Estimated by a model fitted to DFT

InGaP2(001) [P-4m2] [zincblende (100)] covered by BaSnO3(100) [Pm-3m] by ML-estimated r²SCAN+rVV10 -> W_sep 1.42 J/m²
NbN(100) [Fm-3m] covered by Ir2Si(010) [Pnma] by ML-estimated r²SCAN+rVV10 -> W_sep 3.11 J/m²